Rough figures, taken from calculations and perturbed at random.

For the hexagonal InGaO₃(112̄0)/tetragonal strontium hydride chloride (001) interface, the approximate r2SCAN+rVV10 with HSE06 band edges valence band offset (InGaO₃ relative to SrHCl) is 0.0 eV.
In this work, the valence band offset (CrN relative to ZnSe) for the cubic chromium nitride (100)/cubic zinc selenide (110) interface at the approximate r2SCAN+rVV10 with HSE06 band edges level is 0.50 eV.
[approximate r2SCAN+rVV10 with HSE06 band edges] The valence band offset (SnSe₂ relative to PbTe) for P-3m1 SnSe2(0001) on Fm-3m PbTe(100) is about -1.84 eV.
Evaluating the valence band offset (AlGaN₂ relative to MnF₂) for Pmc21 AlGaN2(010) [wurtzite (10-10)] on P42/mnm MnF2(100) with approximate r2SCAN+rVV10 with HSE06 band edges gives about -0.3 eV.
With approximate r2SCAN+rVV10 with HSE06 band edges, the valence band offset (MoO₃ relative to Na₂PtO₂) for the orthorhombic molybdenum trioxide (100)/orthorhombic Na₂PtO₂(001) interface is -2.23 eV.
Evaluating the valence band offset (MoS₂ relative to BP) for the rhombohedral molybdenum disulfide (0001)/cubic boron phosphide (111)B interface with approximate r2SCAN+rVV10 with HSE06 band edges gives about -0.64 eV.
With approximate r2SCAN+rVV10 with HSE06 band edges, the valence band offset (Pr₂O₂Se relative to PbBrF) for the trigonal praseodymium oxyselenide (0001)/tetragonal lead fluorobromide (001) interface (remark: 4f levels left out) is about 2.3 eV.
At the approximate r2SCAN+rVV10 with HSE06 band edges level, the valence band offset (Bi₂Al₄O₉ relative to LaAsTe) for the orthorhombic Bi₂Al₄O₉(001)/orthorhombic LaAsTe(001) interface is about -3.11 eV.
